Surrogate-model predictions

{"compound": "Ta2Si(112) covered by CuPd(110)", "method": "ML-estimated r²SCAN+rVV10", "remark": "this method has passed no lab check, and failed one on pairs that react", "work of interfacial separation per unit area [J m-2]": 4.01}